Approximate values from a learned model for real and hypothetical materials (not simulated directly)

Ag2Ge3PbBr12 (space group P-43m) was studied in ML-r²SCAN+rVV10, where its predicted energy gap equals 2.0 eV.

Within ML-r²SCAN+rVV10 with HSE06 band edges, Cu(001) on LiGaO2(100) is found to have a Schottky barrier Φn of 1.8 eV.

Within ML-r²SCAN+U, Sr8FeNb6O24 (space group C2/m) is found to have a mh of 10 mₑ.

amorphous germanium-arsenic-selenium (35 at.% Ge, 15 at.% As and 50 at.% Se) was studied in an ML model of a learned potential, where its ρ equals 4.5 g cm⁻³.

Within ML-DFT (r2SCAN), a-Hf20.7Si10.7Ba9.9O30.5N28.2 (remark: a learned potential made the glass) is found to have a static relative permittivity of 16.

VIr3 deposited on α-Ga2O3(11-20) was studied in ML-r²SCAN with HSE06 band edges (remark: this method failed a lab check), where its Schottky barrier Φn equals 1.0 eV.

LiMnSn2O6 (space group C2/c) was studied in ML-hybrid DFT (HSE06), where its high-frequency dielectric constant equals 4.1.

Ag on GaP(001) was studied in ML-DFT (r2SCAN), where its interfacial energy per unit area (γ_int) equals 1.0 J m⁻².

Within ML-r²SCAN with HSE06 band edges, Li on Ca's site in Ca4Hf3O10 (space group I4/mmm) (remark: further charges may be stable) is found to have a donor level (0/+1) above Ev of 0.7 eV.

Within ML-DFT (r2SCAN), GaSe3 (space group P1) is found to have a bulk modulus K of 16 GPa.

Within ML-r²SCAN+rVV10, tetragonal Fe2B(101) on top of orthorhombic BaTiO3(100) (remark: this method failed a lab check) is found to have a work of separation per unit area of 2.1 J m⁻².

amorphous Ge25Sb12S63 was studied in ML-DFT (r2SCAN) (remark: a learned potential made the glass), where its static relative permittivity equals 9.

TiZnSb (space group P4/nmm) was studied in ML-DFT (r2SCAN) (remark: without LO-TO splitting), where its top zone-centre optical mode equals 272 cm-1.

Si/GaAs0.875P0.125 on Si0.03Ge0.97(001) was studied in ML-HSE06 + SOC (remark: this method failed a lab check), where its conduction-band offset (GaAs0.875P0.125 minus Si) equals 0.7 eV.

Sc3RhAg (space group C2/m) was studied in ML-DFT (r2SCAN), where its enthalpy of formation equals -0.5 eV per atom.

Within ML-DFT (r2SCAN), SrHfCoPd (space group F-43m) is found to have a bulk modulus K of 79 GPa.

Ba8Sr4Te3As6 (space group I-42d) was studied in ML-r²SCAN+rVV10, where its enthalpy of formation equals -1.6 eV per atom.

Within an ML model of a learned potential, a-Y-Al-Ta-O (cation ratio Y:Al:Ta = 67:29:4) is found to have a ρ of 4.7 g cm⁻³.

amorphous Ge39Se52S9 was studied in ML-DFT (r2SCAN) (remark: a learned potential made the glass), where its static relative permittivity equals 11.

Within ML-r²SCAN+rVV10, the (321) face of Sn15VTe16 (space group Im-3m) is found to have a work function φ of 4.3 eV.

Within ML-DFT (r2SCAN), the (111) face of Ga3SbN (space group Pm-3m) is found to have a surface energy per unit area of 0.2 J m⁻².

Within ML-r²SCAN+rVV10 with HSE06 band edges, a S-on-Cl substitution (S_Cl) in actinium chloride (space group P6_3/m) (remark: further charges may be stable) is found to have an acceptor level (−1/0) above Ev of 2.5 eV.

Within ML-DFT (r2SCAN), the amorphous SiO2/HfO2 interface modified by an oxide layer of 50 at.% Ce and 50 at.% Nd on a cation basis (remark: a learned potential made the glass; this method failed a lab check; the HfO2 is largely crystalline) is found to have a Vt shift of -0.51 V.

Within ML-r²SCAN+rVV10, the (001) face of IrV2O7 (space group P-1) is found to have a surface energy per unit area of 0.7 J m⁻².